Machine-learning estimates, not calculations

monoclinic HfO2, C_i-H_i complex by ML-predicted HSE06 (remark: shallow levels aren't counted) -> ε(+1/-1) above the valence band maximum 3.12 eV
4H-SiC (space group P63mc), one Ga atom in place of a host Si atom immediately neighbouring Be on the C sublattice by estimated HSE06 (remark: shallow levels aren't counted) -> transition level above valence band (+1/0) 0.41 eV
α-Al2O3, one Mn atom in place of a host Al atom immediately neighbouring a single Y atom replacing Al by ML-estimated HSE06 -> binding energy for Mn_Al(+2) + Y_Al(0) → Mn_Al–Y_Al(+2) 0.27 eV